# Neural-network predictions (not first-principles results)

Crystal  Symmetry  System  Method  Remark  Result
SnGeO4  Cmmm  Ti on the Ge site (Ti_Ge)  an ML model of the study of a defect (r2SCAN, against HSE06's band edges, with one trapped carrier's self-interaction removed)  further charges may be stable  mid-gap defect formation energy in the most favourable chemical-potential limit 0.1 eV
hafnium zirconium selenide Hf2ZrSe6  P-3m1  F on the Se site (F_Se)  an ML model of the study of a defect (r2SCAN, against HSE06's band edges)  further charges may be stable  mid-gap defect formation energy in the most favourable chemical-potential limit 0.5 eV
CuBa2AlTe4  I-42m  Y on Ba's site, in the growth that favours it most  ML-r2SCAN with HSE06 band edges  further charges may be stable  defect formation energy E^f for a mid-gap Fermi level 1.3 eV
indium gallium arsenide InGaAs2  P-4m2  Se on the As site (Se_As), Δμ at the growth limit of lowest defect ΔHf  ML-r2SCAN+rVV10 with HSE06 band edges  further charges may be stable  defect formation energy E^f for a mid-gap Fermi level 0.0 eV
MoS2  R3m  V on Mo's site, in the growth that favours it most  ML-r2SCAN+rVV10 with HSE06 band edges  further charges may be stable  defect formation energy E^f for a mid-gap Fermi level -0.4 eV
InGeSe  R-3m  Br on Se's site, in the growth that favours it most  ML-r2SCAN+rVV10 with HSE06 band edges  further charges may be stable  defect formation energy E^f for a mid-gap Fermi level 0.5 eV
calcium copper oxide Ca2CuO3  Immm  Cu-on-Ca antisite defect (Cu_Ca), Δμ at the growth limit of lowest defect ΔHf  ML-r2SCAN with HSE06 band edges  further charges may be stable  defect formation energy E^f for a mid-gap Fermi level 1.3 eV
WSeS  P-3m1  O on the Se site (O_Se), Δμ at the growth limit of lowest defect ΔHf  ML-r2SCAN+rVV10 with HSE06 band edges  further charges may be stable  defect formation energy E^f for a mid-gap Fermi level 0.6 eV
GeAs4Te7  P-3m1  Al on Te's site  an ML model of the study of a defect (r2SCAN+rVV10, against HSE06's band edges)  further charges may be stable  mid-gap defect formation energy in the most favourable chemical-potential limit 1.0 eV
Ra(BF4)2  C2/m  B vacancy (V_B), Δμ at the growth limit of lowest defect ΔHf  ML-r2SCAN with HSE06 band edges  further charges may be stable  defect formation energy E^f for a mid-gap Fermi level 1.0 eV
cadmium phosphide CdP2  Pna21  Si on the P site (Si_P), Δμ at the growth limit of lowest defect ΔHf  ML-r2SCAN with HSE06 band edges  further charges may be stable  defect formation energy E^f for a mid-gap Fermi level 1.1 eV
Ag2ZnSnSeS3  Cm  interstitial H, in the growth that favours it most  ML-r2SCAN+rVV10 with HSE06 band edges  further charges may be stable  defect formation energy E^f for a mid-gap Fermi level 1.1 eV
titanium sulfide TiS2  P-3m1  Cr on the Ti site (Cr_Ti), Δμ at the growth limit of lowest defect ΔHf  ML-r2SCAN+rVV10 with HSE06 band edges  further charges may be stable  defect formation energy E^f for a mid-gap Fermi level 0.1 eV
Bi3ScO6  R-3  C on Bi's site  an ML model of the study of a defect (r2SCAN, against HSE06's band edges)  further charges may be stable  mid-gap defect formation energy in the most favourable chemical-potential limit 2.2 eV
lithium tantalum oxide Li3TaO4  C2/c  H interstitial (H_i), Δμ at the growth limit of lowest defect ΔHf  ML-r2SCAN with HSE06 band edges  further charges may be stable  defect formation energy E^f for a mid-gap Fermi level 0.9 eV
CdIn4P4Se  R3m  O interstitial (O_i), Δμ at the growth limit of lowest defect ΔHf  ML-r2SCAN+rVV10 with HSE06 band edges  further charges may be stable  defect formation energy E^f for a mid-gap Fermi level 1.7 eV
Nb3Sb2Te5  I-43m  Ag on the Te site (Ag_Te), Δμ at the growth limit of lowest defect ΔHf  ML-r2SCAN with HSE06 band edges  further charges may be stable  defect formation energy E^f for a mid-gap Fermi level 2.2 eV
Zn2MnS3  Cc  interstitial S, in the growth that favours it most  ML-r2SCAN+rVV10 with HSE06 band edges  further charges may be stable  defect formation energy E^f for a mid-gap Fermi level 2.1 eV
magnesium mercury zinc selenide MgHgZn2Se4  I-42m  Li on the Hg site (Li_Hg), Δμ at the growth limit of lowest defect ΔHf  ML-r2SCAN+rVV10 with HSE06 band edges  further charges may be stable  defect formation energy E^f for a mid-gap Fermi level 0.2 eV
BeCN2  I-4m2  C self-interstitial (C_i)  an ML model of the study of a defect (r2SCAN, against HSE06's band edges)  further charges may be stable  mid-gap defect formation energy in the most favourable chemical-potential limit 4.9 eV
PbHfSi2O7  C2  F on the O site (F_O), Δμ at the growth limit of lowest defect ΔHf  ML-r2SCAN with HSE06 band edges  further charges may be stable  defect formation energy E^f for a mid-gap Fermi level 0.6 eV
copper beryllium gallium telluride CuBe2GaTe4  I-4  Si on the Ga site (Si_Ga)  an ML model of the study of a defect (r2SCAN, against HSE06's band edges)  further charges may be stable  mid-gap defect formation energy in the most favourable chemical-potential limit 0.9 eV
P2O5  Fdd2  Cu interstitial (Cu_i), Δμ at the growth limit of lowest defect ΔHf  ML-r2SCAN with HSE06 band edges  further charges may be stable  defect formation energy E^f for a mid-gap Fermi level 1.5 eV
Hf3ZrO8  P-1  Zr on Hf's site  an ML model of the study of a defect (r2SCAN, against HSE06's band edges)  further charges may be stable  mid-gap defect formation energy in the most favourable chemical-potential limit 0.2 eV